These calculated values have been blurred a little, so none is exact.

For the pairing energy (Mn(Ga)^{0} + Sn(Ga)^{+1} ⇌ (Mn(Ga)–Sn(Ga))^{+1}, energy cost of separating the pair) for Mn on Ga's site next to Sn on Ga's site in wurtzite GaN (P63mc), the approximate r2SCAN value is -0.2 eV.
If approximate HSE06 is used for an O substitutional on As neighboring an O substitutional on As in GaAs (gallium arsenide) (remark: the host may rearrange around O_As–O_As(0)), the resulting pairing energy (neutral pair from neutral constituents, energy cost of separating the pair) is about 1.66 eV.
For La migration by the interstitial mechanism in GaSb (F-43m, zinc-blende, charge +3), the three-dimensional migration energy at the approximate r2SCAN level of theory is 2.0 eV.
The approximate r2SCAN functional places the energy change on moving the impurity from bulk germanium to the interface for substitutional Sb on Ge or Si sites at the Si0.5Ge0.5/Ge(001) interface (0.78·10¹⁴ at./cm²) (remark: the alloy is an ordered stand-in) at about -0.10 eV.
Entry for a Σ5 (210) grain boundary in iridium with sulfur replacing the host atom at the spacious site: approximate HSE06 (VASP, on a learned potential's structure, coarse mesh) segregation energy normalised per defect = about -2.34 eV.
Method: approximate HSE06; property: pairing energy (neutral pair from neutral constituents, energy cost of separating the pair); structure: a F substitutional on O neighboring a Na substitutional on Sn in alpha-tin monoxide; value: about 1.2 eV.
The predicted conduction band offset of Si0.1875Ge0.8125 with respect to Si0.0625Ge0.9375 for the Ge0.9375Si0.0625–Ge0.8125Si0.1875 heterointerface (substrate: Ge(001)), using approximate HSE06 + SOC, is about -0.04 eV.
Estimated energy change on moving the impurity from bulk silicon to the interface for N in place of Ge or Si at the interface of Si on Si0.75Ge0.25(001) (0.83×10¹⁴ per cm²) (remark: another sort of site lies lower; the alloy is an ordered stand-in; a nearly equal site gives another shift) (approximate r2SCAN): -0.07 eV.
With exchange and correlation described by approximate r2SCAN, the activation barrier for migration along the (1 0 0) plane (upper bound) for the Si–vacancy pair moving on the Al sublattice in θ-aluminum oxide (doubly negative) is about 3.5 eV.
Question: For a La substitutional on Hf neighboring a La substitutional on Zr in HfZrO4 (HZO) (Pc, modeled as an ordered alloy) (remark: the host may rearrange around La_Hf–La_Zr(+1)), what is the trap level Et − Ev (+1/0) in approximate PBE0? Answer: about 1.35 eV.
For the metastable trap level Et − Ev (+2/+1) of a S substitutional on O neighboring a S substitutional on O in monoclinic gallium(III) oxide, approximate r2SCAN yields 1.9 eV.
[approximate r2SCAN] The total energy with the impurity replacing As in the first atomic layer of In0.5Ga0.5As minus that with it at the main interface site for P substituting for As at the In0.5Al0.5As/In0.5Ga0.5As(001) heterointerface (1.44·10¹⁴ at./cm²) is about 0.0 eV.
Note that the approximate r²SCAN+rVV10 with HSE06 band edges valence band offset of PtSeTe with respect to ZrSeS for a vertical ZrSeS/PtSeTe heterostructure of monolayers (remark: unreliable, as it has next to no gap; this method failed a lab check: barrier for holes) is about 1.06 eV.
We consider Os-doped Ag at 450 K, for which the approximate r2SCAN E_seg at the most stable site is about 0.0 eV.
For Sn incorporated on Ge or Si sites at the boundary between the Si0.75Ge0.25 layer and the underlying Si(001) (0.42·10¹⁴ at./cm²) (remark: the alloy is an ordered stand-in), the approximate r2SCAN change in the band offsets of Si0.75Ge0.25 relative to Si is -0.01 eV.
